Estimated by a model fitted to DFT

Within ML-predicted HSE06, the Ge-on-Si substitution with the Cr interstitial as its nearest neighbour in 3C-SiC (remark: shallow levels aren't counted) is found to have a position of the +3/+2 level above the VBM of 0.18 eV.

A C atom occupying a Sr site next to Si substituting for Sr in tetragonal SrTiO3 [I4/mcm] was studied in ML-estimated HSE06, where its reaction energy gain for C_Sr(0) + Si_Sr(+2) → C_Sr–Si_Sr(+2) equals 0.81 eV.

A Si_Al substitution paired with a Cl_i interstitial in w-AlN was studied in ML-HSE06, where its binding energy (positive if they attract) (Si_Al(+1) + Cl_i(0) → Si_Al–Cl_i(+1)) equals 0.29 eV.

Within surrogate r2SCAN, the -1 state of I(i) in BN (zinc-blende) is found to have a migration barrier of 2.74 eV.

Within estimated HSE06, a complex of Sn occupying one Hf site and one Be atom in place of a host Hf atom at nearest-neighbour separation in polar orthorhombic HfO2 (remark: shallow levels aren't counted) is found to have a transition level above valence band (-2/-4) of 4.82 eV.

The Ti_In-Li_i pair in In0.5Ga0.5As, with In and Ga in alternate (001) planes (the real alloy is mostly random) was studied in ML-estimated HSE06, where its fixed-charge binding energy for Ti_In(+1) + Li_i(+1) → Ti_In–Li_i(+2) equals -0.36 eV.

Within ML-estimated HSE06, the Ag_Si-P_Si complex in ZrSiO4 [I41/amd] is found to have an energy gain upon Ag_Si(-1) + P_Si(+1) → Ag_Si–P_Si(0) of 0.59 eV.

Within ML-estimated HSE06, B-site Ti with an adjacent B vacancy in the +1 charge state in BAs (zinc-blende) is found to have an energy barrier for diffusion (excluding formation) of 4.08 eV.

A complex of one La atom in place of a host Si atom and a single P atom replacing Hf at nearest-neighbour separation in hafnon (HfSiO4) was studied in surrogate HSE06, where its binding energy (positive if they attract) (between neutral defects) equals 5.01 eV.

Within ML-predicted HSE06, the Cr interstitial and S at an interstitial site on neighbouring sites in bulk 2H-WS2 (remark: shallow levels aren't counted) is found to have a transition level above valence band (+2/+1) of 0.37 eV.

Within estimated HSE06, the Fe_Al-Fe_i complex in α-Al2O3 [R-3c] is found to have a binding energy (positive if they attract) (Fe_Al(0) + Fe_i(+3) → Fe_Al–Fe_i(+3)) of 0.36 eV.

Within ML-estimated r2SCAN, Au on interstitial sites, q = +1 in AlAs (zinc-blende) is found to have a migration enthalpy of 0.43 eV.

The Te_N substitutional defect and Mo on the Ga sublattice on neighbouring sites in wurtzite GaN [P63mc] was studied in ML-estimated HSE06 (remark: shallow levels aren't counted), where its depth of the +2/+1 level below the CBM equals 1.39 eV.

The Be_i-F_i pair in diamond cubic Si [Fd-3m] was studied in surrogate HSE06 (remark: shallow levels aren't counted), where its energy of the +1/-1 transition above the valence band top equals 1.04 eV.

Within surrogate HSE06, F on O's site next to Zn on Hf's site in HfZrO4 [Pc] (an ordered alloy) is found to have a binding energy of the neutral pair of 4.85 eV.

Within estimated HSE06, a nearest-neighbor pair of Sc in place of one In atom and Ca on the In site in bixbyite In2O3 [Ia-3] is found to have a binding energy (positive if they attract) (between neutral defects) of 0.34 eV.

Within estimated HSE06, a nearest-neighbor pair of Se on the Si site and Sc on the Si site in zinc-blende SiGe (an ordered alloy) (remark: shallow levels aren't counted) is found to have a ε(0/-1) − E_V of 0.96 eV.

Within surrogate HSE06, the nearest-neighbour configuration of La occupying one In site and the In vacancy in zinc-blende InP [F-43m] is found to have a reaction energy gain for La_In(0) + v_In(-1) → La_In–v_In(-1) of 0.47 eV.

One Na atom in an interstitial position with a vacancy on the Si sublattice as its nearest neighbour in quartz (SiO2) [P3221] was studied in estimated HSE06, where its pair binding energy for a Fermi level at the conduction band's bottom equals 3.38 eV.

Within surrogate HSE06, the nearest-neighbour pair of interstitial Ni and an extra Na atom between lattice sites in monoclinic ZrO2 is found to have a binding energy (positive if they attract) (Na_i(+1) + Ni_i(+1) → Na_i–Ni_i(+2)) of -0.06 eV.

A complex of Cu at a Ga site and P substituting for Ga in zinc-blende GaAs [F-43m] was studied in estimated HSE06 (remark: shallow levels aren't counted), where its (+1/0) level measured from the valence band maximum equals 0.06 eV.

Within surrogate HSE06, the +3 state of N_P + V_P complex in zinc-blende GaP is found to have a migration barrier of 2.25 eV.

Within ML-estimated HSE06, Al on C's site next to interstitial N in C [Fd-3m] is found to have a binding energy (positive if they attract) (Fermi level at the valence band's top) of 2.41 eV.

Substitutional C on the Ce sublattice next to Sr substituting for Ce in ceria (CeO2) [Fm-3m] was studied in surrogate HSE06 (remark: shallow levels aren't counted), where its location of ε(+3/+2) above the valence band edge equals 0.35 eV.

P atom at an interstitial site in charge state -1 in wurtzite ZnO was studied in ML-predicted r2SCAN, where its activation energy for migration equals 1.12 eV.

Within surrogate HSE06, C at an interstitial site as a nearest neighbour of Te on the O sublattice in anatase TiO2 [I41/amd] (remark: shallow levels aren't counted) is found to have a transition level for 0/-1 relative to the VBM of 3.6 eV.

Mobile interstitial Mo in the +3 charge state in ZnTe [F-43m] (zinc-blende) was studied in estimated r2SCAN, where its long-range migration barrier equals 1.39 eV.

Mg substituting for Sn directly beside F occupying one O site in α-SnO was studied in estimated HSE06 (remark: shallow levels aren't counted), where its transition level above valence band (+1/-1) equals 0.21 eV.

Within ML-HSE06, substitutional Se on the N site next to the H interstitial in β-Si3N4 [P63/m] is found to have a binding energy of the -2 complex of -0.17 eV.

Within ML-estimated r2SCAN, diffusing N interstitials, q = 0 in GeO2 [P3121] (α-quartz) is found to have a migration barrier of 1.31 eV.

A complex of a Li_Ga substitution and an extra, interstitial F atom in β-Ga2O3 was studied in ML-HSE06 (remark: shallow levels aren't counted), where its distance of the -1/-2 level below the conduction band equals 1.99 eV.

Within ML-predicted HSE06, a complex of Al at a site normally held by In and Br occupying one O site at nearest-neighbour separation in crystalline InGaZnO4, with Ga and Zn ordered in rows is found to have an energy released by the reaction Al_In(0) + Br_O(+2) → Al_In–Br_O(+2) of 0.46 eV.